At the ML-r²SCAN+U level, Nb2OsO6 (space group Pbcn) shows a K_0 of 215 GPa.
According to ML-DFT-r2SCAN, Co2Rh5Ir3 (space group C2/m) has a bare plasma frequency ω_pl of 4.1 eV.